crystal & space group & method & K/μ \\
\hline
Mo₆V & R3̄, #148 & ML-r2SCAN & 2.2 \\
Mo₄TaN₅ & I4, #79 & ML-r2SCAN & 1.7 \\
CeSc₄Al₈ & I4/mmm, #139 & ML-r2SCAN & 1.3 \\
GeNaP2O7 & P21/c & ML-r2SCAN & 1.5 \\
Ba₄La₃Sr & Pmmm, #47 & ML-r2SCAN & 1.6 \\
Co₂MoMn₃ & R3̄m, #166 & ML-r2SCAN & 1.6 \\
Rb₂Sr₂GeSe₃S₄ & I222, #23 & ML-r2SCAN & 1.9 \\
LaScSi₄Ni₅Pd & P3m1, #156 & ML-r2SCAN & 2.4 \\
Pr(CH₃ON)₂(HCO₂)₃ & C2, #5 & ML-r2SCAN & 2.6 \\
K₂InSe₃ & Cc, #9 & ML-r2SCAN & 2.2 \\
SrCaCo₃Rh₂C₄ & P6̄m2, #187 & ML-r2SCAN & 2.2 \\
Pu2ZrGe3S12 & C2/m & ML-r2SCAN+rVV10 & 1.9 \\
TaV₂Mo₈ & C2/m, #12 & ML-r2SCAN & 2.4 \\
Y₂SnGe & P2₁/m, #11 & ML-r2SCAN & 1.6 \\
YSrGaSi & Cmcm, #63 & ML-r2SCAN & 1.3 \\
Cu₂Sn₅ & P4/mbm, #127 & ML-r2SCAN & 3.6 \\
Mg₆Sc₂O & Fm3̄m, #225 & ML-r2SCAN & 2.0 \\
Sc2Rh5BeSi2 & P4/mbm & ML-r2SCAN & 2.1 \\
Zr₃CN₂ & I4/mmm, #139 & ML-r2SCAN & 1.4 \\
In₄GaCo₁₃Pt₄ & F222, #22 & ML-r2SCAN & 2.8 \\
F4AgZn3 & R-3m & ML-r2SCAN & 4.0 \\
LaMgZn2In & I-4m2 & ML-r2SCAN & 1.5 \\
Sr₄Ca₄Zn₃Sn₃Pt₂ & Pmmm, #47 & ML-r2SCAN & 1.7 \\
YBiS₃ & R3c, #161 & ML-r2SCAN & 2.9 \\
C₁₃H₈Cl₄N₂ & P1̄, #2 & ML-r2SCAN+rVV10 & 2.2 \\
Th3Sc8Ga13Fe & P42/m & ML-r2SCAN & 1.7 \\
PbCo(SeO₄)₂ & C2/m, #12 & ML-r2SCAN+U & 2.1 \\
Mg4MnO5 & P3m1 & ML-r2SCAN+U & 2.0 \\
SrPd₂Ge & Pnma, #62 & ML-r2SCAN & 2.8 \\
Bi₃YS₆ & P3, #143 & ML-r2SCAN+rVV10 & 3.0 \\
Ti₈Al₄C₃Sb & Ama2, #40 & ML-r2SCAN & 1.4 \\
Sc5Cu2Hf & I4/mcm & ML-r2SCAN & 3.2 \\